Machine-learning estimates, not calculations

alpha-quartz SiO2 (space group P3221), nearest-neighbor pair of a N atom at an interstitial site and Ga in place of one Si atom
functional: ML-estimated HSE06
remark: shallow levels aren't counted
+2/+1 level relative to the VBM: 0.28 eV

HfO2 (space group Pca21), complex of the F_O substitutional defect and the Li_i defect at nearest-neighbour separation
functional: ML-predicted HSE06
remark: shallow levels aren't counted
ε(-2/-3) − E_V: 5.97 eV

cuprite (Cu2O), N substituting for O and a vacancy left by a missing Cu atom side by side
functional: estimated HSE06
remark: shallow levels aren't counted
ε(+1/0) − E_V: 0.59 eV

beta-Si3N4, B_Si-Nb_Si complex
functional: surrogate HSE06
remark: shallow levels aren't counted
+1/0 level, VBM-referenced: 0.19 eV

wurtzite AlN, arsenic substituting for nitrogen paired with phosphorus replacing an aluminum atom
functional: ML-HSE06
remark: shallow levels aren't counted
(+2/0) level measured from the valence band maximum: 3.73 eV

elemental silicon, complex of Zn on a lattice site and vanadium in an interstitial position
functional: estimated HSE06
remark: shallow levels aren't counted
(+/0) charge transition level above the VBM: 0.44 eV

rock-salt MgO, nearest-neighbour configuration of Sb on the Mg sublattice and interstitial Cu
functional: estimated HSE06
remark: shallow levels aren't counted
+4/+3 charge-state transition energy above the VBM: 2.36 eV

diamond, first-neighbour pair formed by Te on the C sublattice and one Al atom in place of a host C atom
functional: ML-estimated HSE06
remark: shallow levels aren't counted
transition level above valence band (0/-1): 4.37 eV

α-Al2O3, complex of the Mn interstitial and Sn occupying one Al site at nearest-neighbour separation
functional: ML-predicted HSE06
remark: shallow levels aren't counted
ε(-1/-2) above the valence band maximum: 7.53 eV

4H-SiC, Ga on the C site paired with Mg in place of one Si atom
functional: ML-predicted HSE06
remark: shallow levels aren't counted
ε(-1/-2) referenced to the valence band edge: 2.16 eV

bixbyite In2O3 (space group Ia-3), Hf on In's site next to interstitial Fe
functional: estimated HSE06
remark: shallow levels aren't counted
transition level above valence band (+2/+1): 2.14 eV

cubic BN, complex of the Cu_B substitutional defect and Al occupying one B site at nearest-neighbour separation
functional: ML-estimated HSE06
remark: shallow levels aren't counted
transition level above valence band (+1/0): 0.22 eV

molybdenite (MoS2) (space group P63/mmc), first-neighbour pair formed by In on the Mo sublattice and Mg substituting for Mo
functional: ML-predicted HSE06
remark: shallow levels aren't counted
transition level for -2/-3 relative to the VBM: 1.08 eV

monoclinic ZrO2, nearest-neighbor pair of Mg substituting for Zr and a Lu_Zr substitution
functional: ML-estimated HSE06
remark: shallow levels aren't counted
(-1/-3) level measured from the valence band maximum: 1.69 eV

β-Ga2O3, extra Li atom between lattice sites immediately neighbouring an interstitial O atom
functional: ML-estimated HSE06
remark: shallow levels aren't counted
ε(+2/+1) above the valence band maximum: 0.97 eV

HfZrO4 (space group Pc), Mg on Hf's site next to W on Zr's site, an ordered alloy
functional: ML-HSE06
remark: shallow levels aren't counted
thermodynamic charge transition level (+2/0) from the valence band: 0.79 eV